Machine-learning estimates, not calculations

ML-predicted HSE gives a defect pair of the Hf vacancy and interstitial vanadium in monoclinic hafnium dioxide in P2_1/c, No. 14 (remark: shallow levels aren't counted) a transition level above valence band (+2/+1) of 0.92 eV.
ML-estimated HSE06 predicts that Ca on Al's site next to Mn on Al's site in wurtzite AlN in P63mc (remark: shallow levels aren't counted) has a (+1/0) level measured from the valence band maximum of 1.17 eV.
ML-HSE06 predicts that the 1NN complex of substitutional Mn on the Ga site with a single Ga vacancy in β-Ga2O3 has a binding energy, neutral complex from neutral partners of 1.1 eV.
surrogate HSE06 gives As on N's site next to Hf on Ga's site in wurtzite GaN a neutral-state association energy of -0.17 eV.
estimated HSE06 predicts that As occupying one In site adjacent to the P monovacancy in ZB InP (remark: shallow levels aren't counted) has a transition level for +3/+2 relative to the VBM of 0.08 eV.
ML-HSE06 gives a single Na interstitial paired with Sn substituting for C at nearest-neighbour distance in zinc-blende SiC a neutral complex dissociation energy of 0.41 eV.
estimated HSE06 gives Ge on Si's site next to Zn on Si's site in beta-Si3N4 a binding energy, neutral complex from neutral partners of 0.08 eV.
estimated HSE06 gives Ta at a site normally held by Zn with a single Ta atom replacing Zn as its nearest neighbour in InGaZnO4 in P2/m (an ordered alloy) a binding energy (attraction positive) for Ta_Zn(+1) + Ta_Zn(+2) → Ta_Zn–Ta_Zn(+3) of -0.29 eV.
ML-predicted HSE06 gives Mo substituting for Ga with C substituting for As as its nearest neighbour in zinc-blende GaAs (remark: shallow levels aren't counted) a ε(+1/0) referenced to the valence band edge of 0.46 eV.
ML-HSE06 predicts that the W_B-W_B pair in cubic BN (remark: shallow levels aren't counted) has a E_C − ε(0/-1) of 0.89 eV.
ML-HSE06 predicts that Al interstitial with charge -1 in Si (diamond-cubic) has a migration barrier of 1.02 eV.
surrogate r2SCAN predicts that mobile interstitial Fe in charge state +3 in cuprite Cu2O has a migration barrier of 0.61 eV.
surrogate HSE06 predicts that the Li_i defect immediately neighbouring substitutional C on the Al site in sapphire (Al2O3) has a complex binding energy for total charge -3 of 4 eV.
estimated r2SCAN predicts that P migration by the interstitial mechanism in BeO in P63mc (wurtzite, charge -1) has a migration barrier of 1.62 eV.
ML-HSE06 gives a vacancy on the O sublattice directly beside Br on the O sublattice in rhombohedral LaAlO3 in R-3c a fixed-charge binding energy for Br_O(+1) + v_O(0) → Br_O–v_O(+1) of 0.48 eV.
surrogate r2SCAN predicts that interstitially diffusing Cd with charge +2 in bixbyite In2O3 has a migration energy of 0.79 eV.